1. Mg2Mo(1 3 -1) surface (C2/c): ML-r2SCAN surface energy γ 1.2 J/m2
2. As3C3Cl3(1 1 -1) surface (C2/c): ML-r2SCAN+D4 surface energy γ 0.1 J/m2
3. Bi2Ni2O5(1 0 0) surface (C2/m): ML-r2SCAN+U surface energy γ 0.3 J/m2
4. Mn6AsSiC2 (Fm-3m), (110) surface: ML-r2SCAN surface energy γ 1.5 J/m2
5. Cs2Ce2PaS6 (C2/m), (11-1) surface: ML-r2SCAN+rVV10 surface energy γ 0.5 J/m2
6. As2CaLiPd2(11-22) surface (P-3m1): ML-r2SCAN surface energy γ 0.8 J/m2
7. ScMn3B2 (P6/mmm), (11-21) surface: ML-r2SCAN surface energy γ 2.3 J/m2
8. NaO12Ta3Zr2(10-14) surface (R-3c): ML-r2SCAN surface energy γ 1.1 J/m2
9. BRe3Rh2V3(11-21) surface (P-62m): ML-r2SCAN surface energy γ 3.0 J/m2
10. Sc5SiTe4 (I4/m), (110) surface: ML-r2SCAN surface energy γ 0.5 J/m2
11. Nb2Ni3Sc2Sn2Zr4(0 0 1) surface (Fmmm): ML-r2SCAN surface energy γ 1.6 J/m2
12. In4O8SrY(01-15) surface (R3m): ML-r2SCAN surface energy γ 0.6 J/m2